Output of a DFT surrogate for possibly hypothetical materials.

Crystal & Symmetry & Functional & Interband contribution to ε2 at 5 eV \\
\hline
orthorhombic Y₄AgMg₂Tb & Fmmm & ML-r2SCAN meta-GGA & 4.55 \\
rhombohedral Pt₂Au₆P & R3̄m & ML-r2SCAN meta-GGA & 6.21 \\
tetragonal Ni₇ThSb₂As₂ & I4/mmm & ML-r2SCAN meta-GGA & 7.69 \\
Mg2IrCu16 & R3m & ML-r2SCAN meta-GGA & 5.20 \\
RuCuGa2 & Cmme & ML-r2SCAN meta-GGA & 13.5 \\
Y2PtAu & Amm2 & ML-r2SCAN meta-GGA & 6.68 \\
tetragonal Zn₂TaTi₂ & I4/mmm & ML-r2SCAN meta-GGA & 8.8 \\
tetragonal Zn₉Pd₂Y & I4₁/amd & ML-r2SCAN meta-GGA & 5.78 \\
rhombohedral AgIr₃Au₃ & R3̄ & ML-r2SCAN meta-GGA & 5.79 \\
triclinic Pt₂Zr₁₃ & P1̄ & ML-r2SCAN meta-GGA & 8.8 \\
Sc4Os2C & Fd-3m & ML-r2SCAN meta-GGA & 8.9 \\
rhombohedral Na₆As & R3̄m & ML-r2SCAN meta-GGA & 1.24 \\